Machine-learning estimates, not calculations

With ML-predicted r2SCAN+rVV10, we obtain for a CoGa (110) [Pm-3m]/RbLaS2 (10-14) [R-3m] stack (remark: this method failed a lab check: work of separation) a work of separation of 0.75 J/m².

With ML-predicted r2SCAN+rVV10, we obtain for Ba(110) on PtCoO2(01−12) (delafossite structure) (remark: this method has passed no lab check, and failed one on pairs that react) a work of separation of 2.31 J/m².